Estimated by a model fitted to DFT

{"formula": "diamond-cubic Ge", "sg": "Fd-3m, No. 227", "case": "N_Ge-P_Ge pair", "xc": "ML-HSE06", "binding energy Eb ((N_Ge-P_Ge)⁰ from N_Ge⁻ + P_Ge⁺, positive means attraction) [eV]": 1.1}
{"formula": "zinc-blende GaP", "case": "Be_Ga-N_i pair", "xc": "ML-predicted HSE06", "binding energy Eb (neutral defects, positive means attraction) [eV]": 1.51}
{"formula": "zinc-blende GaAs", "case": "Sb_Ga-F_i pair", "xc": "ML-estimated HSE06", "binding energy Eb (Fermi energy at the conduction band edge, positive means attraction) [eV]": 0.74}
{"formula": "diamond cubic Si", "sg": "Fd-3m", "case": "Au on Si's site next to interstitial N", "xc": "ML-predicted HSE06", "binding energy Eb ((Au_Si-N_i)⁰ from Au_Si⁰ + N_i⁰, positive means attraction) [eV]": 1.46}
{"formula": "α-quartz SiO2", "sg": "P3_221, No. 154", "case": "V_Si-Cu_i pair", "xc": "ML-predicted HSE06", "binding energy Eb (Fermi energy at mid-gap, positive means attraction) [eV]": 4.48}
{"formula": "c-In2O3", "case": "Na_In-Si_In pair", "xc": "estimated HSE06", "binding energy Eb ((Na_In-Si_In)⁻ from Na_In²⁻ + Si_In⁺, positive means attraction) [eV]": 1.17}
{"formula": "wurtzite AlN", "sg": "P63mc", "case": "Se on N's site next to Ta on Al's site", "xc": "estimated HSE06", "binding energy Eb (Fermi energy at the valence band edge, positive means attraction) [eV]": -1.17}
{"formula": "monoclinic ZrO2", "sg": "P2_1/c, No. 14", "case": "Al_Zr-Be_i pair", "xc": "ML-HSE06", "binding energy Eb ((Al_Zr-Be_i)⁺ from Al_Zr⁻ + Be_i²⁺, positive means attraction) [eV]": 1.36}
{"formula": "HfO2", "sg": "Pca2_1, No. 29", "case": "S_O-W_Hf pair", "xc": "ML-HSE06", "binding energy Eb ((S_O-W_Hf)⁵⁻ from S_O⁻ + W_Hf⁴⁻, positive means attraction) [eV]": 1.23}
{"formula": "cubic InP", "sg": "F-43m, No. 216", "case": "Zn_In-Zr_In pair", "xc": "surrogate HSE06", "binding energy Eb ((Zn_In-Zr_In)⁰ from Zn_In⁻ + Zr_In⁺, positive means attraction) [eV]": 0.29}
{"formula": "β-Ga2O3", "sg": "C2/m", "case": "Mo on Ga's site next to Si on Ga's site", "xc": "estimated HSE06", "binding energy Eb ((Mo_Ga-Si_Ga)³⁺ from Mo_Ga²⁺ + Si_Ga⁺, positive means attraction) [eV]": -0.62}
{"formula": "zinc-blende SiGe", "case": "Zn_Si-Na_i pair, long-range-ordered alloy", "xc": "ML-HSE06", "binding energy Eb ((Zn_Si-Na_i)⁰ from Zn_Si⁻ + Na_i⁺, positive means attraction) [eV]": 0.57}
{"formula": "molybdenite (MoS2)", "sg": "P6_3/mmc, No. 194", "case": "Be_Mo-W_Mo pair", "xc": "ML-estimated HSE06", "binding energy Eb (neutral defects, positive means attraction) [eV]": -0.03}
{"formula": "hexagonal BN", "case": "Hf_B-V_B pair", "xc": "surrogate HSE06", "binding energy Eb ((Hf_B-V_B)⁰ from Hf_B⁺ + V_B⁻, positive means attraction) [eV]": 3.52}
{"formula": "α-Al2O3", "case": "C_Al-Sc_Al pair", "xc": "estimated HSE06", "binding energy Eb ((C_Al-Sc_Al)⁵⁻ from C_Al³⁻ + Sc_Al²⁻, positive means attraction) [eV]": 2.81}
{"formula": "ZrSiO4", "sg": "I41/amd", "case": "Mn on Si's site next to Y on Zr's site", "xc": "ML-predicted HSE06", "binding energy Eb ((Mn_Si-Y_Zr)⁻ from Mn_Si⁰ + Y_Zr⁻, positive means attraction) [eV]": 0.14}